Rough figures, taken from calculations and perturbed at random.

Entry for scandium substituting for titanium paired with an oxygen monovacancy in tetragonal TiSrO<sub>3</sub> (remark: sensitive to the host's soft mode; the perfect host can distort, which the reference lacks): approximate HSE06 pair binding energy for neutral defects (energy cost of separating the pair) = 2.87 eV.
The short answer is that the approximate HSE06 + spin-orbit coupling conduction band lineup (InAs<sub>0.875</sub>Sb<sub>0.125</sub> measured from Al<sub>0.625</sub>Ga<sub>0.375</sub>Sb) for the AlGaSb (Al fraction 0.625)/InAsSb (Sb fraction 0.125) heterojunction on GaAs<sub>0.125</sub>Sb<sub>0.875</sub>(001) is about -1.3 eV.
For the conduction band lineup (In<sub>0.25</sub>Ga<sub>0.75</sub>As measured from In<sub>0.5</sub>Ga<sub>0.5</sub>As<sub>0.25</sub>P<sub>0.75</sub>) of the In<sub>0.5</sub>Ga<sub>0.5</sub>As<sub>0.25</sub>P<sub>0.75</sub>/InGaAs (In fraction 0.25) heterojunction on GaAs(001), approximate HSE06 + spin-orbit coupling yields -0.3 eV.
Estimated work of separation for the MgWO<sub>4</sub>(010)/SrMoO<sub>4</sub>(101) interface (approximate r2SCAN+rVV10): 1.1 J m⁻².
In the case of As for Si in plane 4 (site 1, with 4 Si as neighbours) at a contact of amorphous Ti0.50Si0.50 on Si, wide sample 1, the electron Schottky barrier shift Δφ<sub>Bn</sub> from approximate r2SCAN (VASP, relaxed) is 0.0 eV.
The approximate HSE06 functional places the impurity energy at the interface relative to the Ge interior for bismuth substituted for germanium or silicon at the interface of Ge grown on Si(110) (1.59×10¹⁴/cm²) at about 0.0 eV.
For the Schottky barrier to the valence band of PtCoO2 on Ge(001) (remark: this method failed its lab check), approximate r2SCAN with HSE06 band edges yields about 0.52 eV.
At the approximate r2SCAN with HSE06 band edges level, the Schottky barrier to the valence band for AlGaAs<sub>2</sub>(110) covered by HfSi (remark: this method failed a lab check: a barrier's change between two contacts on one III–V crystal; this method failed a lab check: a barrier's change between two nitrides or other such compounds on Si or Ge) is about 1.07 eV.
Q: What is the approximate HSE06 pair binding energy for Al<sub>Zr</sub><sup>×</sup> + Sc<sub>Zr</sub><sup>×</sup> ⇌ (Al<sub>Zr</sub>-Sc<sub>Zr</sub>)<sup>×</sup> (energy cost of separating the pair) for aluminum substituting for zirconium paired with scandium substituting for zirconium in monoclinic ZrO<sub>2</sub> (P2<sub>1</sub>/c, #14) (remark: the host may rearrange around Al_Zr–Sc_Zr(0))? A: about 0.85 eV.
Here the valence band discontinuity (barrier for holes) for amorphous Hf0.9Mg0.1O1.9 on SiGe3 (remark: a learned potential made the glass; this method failed its lab check) is given by approximate r2SCAN with hybrid band edges as 2.82 eV.
The approximate r2SCAN with HSE06 band edges functional places the Schottky barrier to the valence band for Sc3Si5 on Si(111), with segregated N (remark: this method failed its lab check) at 0.4 eV.
Approximate r2SCAN predicts the segregation energy E<sub>seg</sub> from the Al<sub>0.5</sub>Ga<sub>0.5</sub>As interior for the fluorine interstitial at the interface between Al<sub>0.5</sub>Ga<sub>0.5</sub>As and the GaAs(001) substrate (1.56×10¹⁴/cm²) to be about -0.03 eV.
For carbon substituting for gallium paired with carbon substituting for nitrogen in wurtzite GaN (remark: the host may rearrange around C_Ga–C_N(+4); C_Ga–C_N(+4) may not be converged; the host may rearrange around C_Ga–C_N(+3)), we find the approximate r2SCAN (4+/3+) level relative to the valence band maximum to be 0.3 eV.
